ML-r2SCAN+rVV10 and r2SCAN predicts that In2TeS2 (space group I4_1md) has a size of hydrostatic d of 2.1 pC/N.

ML-DFT (r2SCAN) gives PtHgAg2S4 (space group P2_1) a size of hydrostatic d of 2.4 pC/N.

ML-DFT (r2SCAN) gives Ga2CaAs2O7 (space group R32) a size of hydrostatic d of 0.0 pC/N.

ML-DFT (r2SCAN) gives Sr3Bi3(BO3)5 (space group P63mc) a size of hydrostatic d of 1.7 pC/N.